# Machine-learning estimates for real and hypothetical materials

We ran ML-r2SCAN+rVV10 on Ag3VSeS3 [R3m] (at 300 K) and found that its isotopically pure lattice thermal conductivity is 1.22 W/(m K).
When Na2Ca21Si7Sb4O42 [Amm2] (at 300 K) is calculated with ML-r2SCAN, the isotopically pure lattice thermal conductivity is 1.79 W/(m K).
We ran ML-r2SCAN+rVV10 on RbPaAs2 [R-3m] (at 300 K) and found that its isotopically pure lattice thermal conductivity is 4.1 W/(m K).
When ordered NiPSe1.5S1.5 [P1] (temperature: 300) is calculated with ML-r2SCAN+rVV10, the mean lattice thermal conductivity with one isotope of each element at 300 K by the Boltzmann equation in r2SCAN is 6.1 W/(m K).
We ran ML-r2SCAN on Ca3SnS4 [P4/mmm] (at 300 K) and found that its isotopically pure lattice thermal conductivity is 3.9 W/(m K).
When Ag2ZnTiTe4 [P-4m2] is calculated with ML-r2SCAN+rVV10, the mean lattice thermal conductivity with one isotope of each element at 300 K by the Boltzmann equation in r2SCAN is 1.47 W/(m K).
We ran ML-r2SCAN+rVV10 on Mg2GeS4 [I-4] and found that its mean lattice thermal conductivity with one isotope of each element at 300 K by the Boltzmann equation in r2SCAN is 7.9 W/(m K).
We ran ML-r2SCAN on BaWO4 [I41/a] (at 300 K) and found that its isotopically pure lattice thermal conductivity is 2.51 W/(m K).
When Na2BaCuV2O8 [C2/c] (at 300 K) is calculated with ML-r2SCAN+U, the isotopically pure lattice thermal conductivity is 1.64 W/(m K).
We ran ML-r2SCAN on Na3BO3 [Cmcm] (at 300 K) and found that its isotopically pure lattice thermal conductivity is 3.09 W/(m K).
We ran ML-r2SCAN on BaLaRhTiO6 [P21/m] (at 300 K) and found that its isotopically pure lattice thermal conductivity is 3.5 W/(m K).
We ran ML-r2SCAN on Sr2CeUO6 [P21/c] (at 300 K) and found that its isotopically pure lattice thermal conductivity is 2.57 W/(m K).
When BaZnP14 [Pnma] (at 300 K) is calculated with ML-r2SCAN, the isotopically pure lattice thermal conductivity is 2.51 W/(m K).
We ran ML-r2SCAN on IrAlO3 [P63/m] and found that its mean lattice thermal conductivity with one isotope of each element at 300 K by the Boltzmann equation in r2SCAN is 53 W/(m K).
We ran ML-r2SCAN on GaVO4 [I41md] (at 300 K) and found that its isotopically pure lattice thermal conductivity is 4.0 W/(m K).
When Ba2AsBiO6 [Fm-3m] (at 300 K) is calculated with ML-r2SCAN+U, the isotopically pure lattice thermal conductivity is 3.08 W/(m K).